Surrogate-model predictions

Compound & Method & Remark & Result \\
\hline
Pm$\bar{3}$m Pd$_{3}$Sn(100) on top of Cmce LaOS(111) & ML-r²SCAN+rVV10 & this method failed a lab check: work of separation & ideal work of separation (W$_{sep}$) 1.48 J m-2 \\
P63/mmc Ti(0001) on Pnma LaAsTe(101) & ML-r²SCAN+rVV10 & this method failed a lab check: work of separation & ideal work of separation (W$_{sep}$) 2.07 J m-2 \\
Cmcm ScSi(001) on top of Pnma BaCu$_{2}$S$_{2}$(100) & ML-r²SCAN+rVV10 & this method failed a lab check: work of separation & ideal work of separation (W$_{sep}$) 2.71 J m-2 \\
Rh(111) on HfSi(210) (FeB structure) & ML-r²SCAN+rVV10 & this method has passed no lab check, and failed one on pairs that react & separation work 4.6 J m-2 \\
P6$_{3}$/mmc Ru(0001) on top of P4/ncc Sr$_{3}$SiO$_{5}$(101) & ML-r²SCAN+rVV10 & this method failed a lab check: work of separation & ideal work of separation (W$_{sep}$) 1.61 J m-2 \\
Cmcm LaRh(010) on P6322 Ni3N(0001) & ML-r²SCAN+rVV10 & - & ideal work of separation (W$_{sep}$) 2.88 J m-2 \\
Ia$\bar{3}$ Dy$_{2}$O$_{3}$(110) on top of P2/c ScTaO$_{4}$(110) & ML-r²SCAN+rVV10 & - & ideal work of separation (W$_{sep}$) 2.74 J m-2 \\
P42/mnm MoO2(001) on Fd-3m YNi2(110) & ML-r²SCAN+rVV10 & - & ideal work of separation (W$_{sep}$) 2.85 J m-2 \\
P-3m1 NiTe2(0001) on Pm-3m ZrRu(110) & ML-r²SCAN+rVV10 & - & ideal work of separation (W$_{sep}$) 2.44 J m-2 \\
Pm$\bar{3}$m MgPd(110) on top of I$\bar{4}$2m Cu$_{2}$CdSiTe$_{4}$(001) & ML-r²SCAN+rVV10 & this method failed a lab check: work of separation & ideal work of separation (W$_{sep}$) 1.1 J m-2 \\
Fm-3m InTe(111) on Pm-3m CuAu3(111) & ML-r²SCAN+rVV10 & - & ideal work of separation (W$_{sep}$) 1.56 J m-2 \\
Fm$\bar{3}$m TaN(100) on top of Pnnm PtGe$_{2}$(110) & ML-r²SCAN+rVV10 & - & ideal work of separation (W$_{sep}$) 1.61 J m-2 \\
P4/mbm Mo3B2(110) on P6/mmm NbB2(10-11) & ML-r²SCAN+rVV10 & - & ideal work of separation (W$_{sep}$) 5.37 J m-2 \\
P$\bar{4}$m2 AlInAs$_{2}$(001) [zincblende (100)] on top of P$\bar{4}$m2 InGaP$_{2}$(100) [zincblende (110)] & ML-r²SCAN+rVV10 & - & ideal work of separation (W$_{sep}$) 0.91 J m-2 \\
P4/nmm TmOI(001) on I-4 ZnIn2Se4(100) & ML-r²SCAN+rVV10 & - & ideal work of separation (W$_{sep}$) 0.14 J m-2 \\
Cmcm YGe(111) on P63/mmc TaS2(0001) & ML-r²SCAN+rVV10 & - & ideal work of separation (W$_{sep}$) 1.53 J m-2 \\